Estimates, from a fitted model

ML-estimated characteristic Debye temperature [kelvins]:
LuCo₂Sn is 322
MgSbPt₂ is 203
La₃Ni₁₂Ag₄Sn₃Au is 281
TbP2Rh2 is 358
CeV₆Tl₆ is 244
GePd₃N is 244
Co1.25Ge0.95Si0.05 is 406
GeCuGa3 is 288
SrK₂CrN₃ is 314
LaIr is 165
Hg₀.₉₈Cd₀.₀₂Ga₂S₄ is 247
Tl₂Rh is 172
orthorhombic Al₃CuPd [Cmmm, no. 65] is 430
bromine(I) oxide is 137
MgLa0.98Nd0.02Pd [P-62m] is 209
Al₁.₈Pr₀.₂O₃ is 804
Sr₂CuTe₀.₄₅W₀.₅₅O₆ is 390
CeV6Sn6 is 372
Zn₂YRh₂C is 321
hexagonal ErCo₄B [P6/mmm, no. 191] is 405
TaPd₁.₃Nb₀.₇ is 274
germanium antimonide is 218
YGa₁.₅₅Ni₃.₄₅ is 376
CaNi₄As₃ is 317